Values estimated by a neural network for real and hypothetical materials.

crystal; functional; remark; static dielectric constant ε_0
glassy Hf0.41Al0.27Zr0.25Ta0.07Ox; ML-r2SCAN meta-GGA; a learned potential made the glass; 17.7
glassy Si0.6Ta0.2Ti0.14Hf0.06Ox; ML-r2SCAN meta-GGA; a learned potential made the glass; 7.33
amorphous As34Ti30Se36; ML-r2SCAN meta-GGA; a learned potential made the glass; 20.8
amorphous Nb74B22P4 oxide; ML-r2SCAN meta-GGA; a learned potential made the glass; 17.6
glassy In0.79Sn0.13Al0.08Ox; ML-r2SCAN meta-GGA; a learned potential made the glass; 15.6
glassy hafnium strontium aluminum zirconium oxynitride (Hf0.35Sr0.29Al0.25Zr0.11O1.114N0.314); ML-r2SCAN meta-GGA; a learned potential made the glass; 15.1
amorphous Zn53Hf21Mg19In7 oxide; ML-r2SCAN meta-GGA; a learned potential made the glass; 14.5
melt-quenched amorphous Co0.62C0.38 (2.637 g/cm3); ML-r2SCAN meta-GGA; a learned potential made the glass; 15.6